Output of a DFT surrogate for materials that may not exist (not simulated directly):

When Y3Ir2Ga7 in Cmmm, No. 65 is calculated with ML-r2SCAN meta-GGA, the G is 45 GPa.
We ran ML-r2SCAN meta-GGA on Sr3YTa3O11(O2) in P1, No. 1 and found that its static dielectric constant ε0 is 31.
When Im-3m Mo(110) on I41/amd ThSiO4(110) is calculated with ML-r2SCAN+rVV10 with HSE06 band edges (remark: this method failed a lab check), the electron injection barrier is 2.1 eV.
We ran ML-HSE06 on a learned potential's paths on tellurium diffusing interstitially in Y2Te3 in R-3m, No. 166 (path: the easiest) and found that its migration energy barrier is 0.6 eV.
We ran ML-r2SCAN+D3 on a-Ge32Se7Si61 (remark: a learned potential made the glass) and found that its formation energy per atom is -0.3 eV/atom.
We ran ML-r2SCAN meta-GGA on BaFeGa3 in I4mm, No. 107 and found that its plasma frequency is 2.5 eV.
We ran ML-r2SCAN meta-GGA on cadmium in copper at 850 K and found that its intergranular segregation free energy is -0.5 eV.
We ran ML-r2SCAN meta-GGA on a-SiO2/(Li,Mo)Ox/a-HfO2 (Li:Mo = 50:50 in the interlayer) (remark: a learned potential made the glass; this method failed a lab check; the HfO2 is largely crystalline) and found that its ΔVt is -0.76 V.
We ran ML-r2SCAN+U and HSE06 on BiNiGa3O7 in Aem2, No. 39 and found that its high-frequency dielectric constant is 3.9.
When a-Si0.97Ba0.03O1.97 is calculated with ML-r2SCAN+rVV10 (remark: a learned potential made the glass), the formation energy per atom is -3.0 eV/atom.
We ran ML-r2SCAN with HSE06 band edges on VRh on top of Si(111) (remark: this method failed a lab check) and found that its electron injection barrier is 0.5 eV.
We ran ML-HSE06 hybrid DFT on the point defect Br(Se) in Sc2PoSe2 in Immm, No. 71 (remark: further charges may be stable) and found that its trap level Et − Ev (0/1+) is 1.1 eV.
When a-Si0.54La0.46OxNy (N/(N+O) = 0.2) is calculated with ML-r2SCAN meta-GGA (remark: a learned potential made the glass), the formation energy per atom is -2.9 eV/atom.
We ran ML-r2SCAN+rVV10 on C10H13ClN6O3 in P-1, No. 2 and found that its effective hole mass is 9 m₀.
We ran ML-r2SCAN meta-GGA on Ti2CrGa2Re2Sn2 in I4mm, No. 107 and found that its bulk elastic modulus is 145 GPa.
When the YPt3(100)/Ru(0001) interface is calculated with ML-r2SCAN+rVV10 (remark: this method failed a lab check), the work of separation is 4.7 J/m2.
When the point defect H(Br) in C14H14BrF3O2 in P-1, No. 2 is calculated with ML-r2SCAN+rVV10 with HSE06 band edges (remark: further charges may be stable), the trap level Et − Ev (1-/0) is 3.8 eV.
We ran ML-r2SCAN meta-GGA on amorphous Ta55W45 oxide (remark: a learned potential made the glass) and found that its low-frequency dielectric constant is 15.
We ran ML-r2SCAN+rVV10 with HSE06 band edges on F-43m GaAs(110) on P63/mmc ScAl3C3(0001) and found that its band offset VBM(GaAs) − VBM(ScAl3C3) is -0.6 eV.
We ran ML-r2SCAN+rVV10 with HSE06 band edges on wolframite-type InTaO4(−111) covered by Cd(0001) and found that its electron injection barrier is 1.8 eV.
We ran ML-r2SCAN+rVV10 on the neutral point defect V(Pd) in CdPd3S4 in P4_2/m, No. 84 (Pd-rich) and found that its ΔEf is 2.4 eV.
When BiAl(BO3)2 in R-3, No. 148 is calculated with ML-r2SCAN meta-GGA, the static dielectric constant ε0 is 17.
We ran ML-r2SCAN with HSE06 band edges on Nb3Ge on GaAs(001) (remark: this method failed a lab check) and found that its electron injection barrier is 0.6 eV.
When the (100) face of Ba2FeBiAs7BrCl4 in P-1, No. 2 is calculated with ML-r2SCAN+rVV10, the surface energy per unit area is 0.3 J/m2.